Machine-learning estimates (not calculations)

We ran ML-r²SCAN with HSE06's shift on a-Al0.57Ta0.4La0.03O1.9 (remark: a learned potential made the glass; this method failed a lab check) and found that its predicted Tauc gap is 5.0 eV.

When amorphous Mg52Zr39Si9 oxide is calculated with ML-r²SCAN with HSE06's shift (remark: a learned potential made the glass; this method failed a lab check), the predicted Tauc gap is 5.4 eV.

When amorphous Si67Ni33 oxynitride with 49% N is calculated with ML-r²SCAN with HSE06's shift (remark: a learned potential made the glass; this method failed a lab check), the predicted Tauc gap is 3.9 eV.

We ran ML-r²SCAN with HSE06's shift on a-Sb0.16P0.1Te0.32S0.42 (remark: a learned potential made the glass; this method failed a lab check) and found that its predicted Tauc gap is 1.0 eV.